Estimates for ideal, clean interfaces

| compound | method | work of separation [J/m²] |
|---|---|---|
| cubic LiGa(100) grown on cubic LuPd(100) | ML-r2SCAN+rVV10 | 2.17 |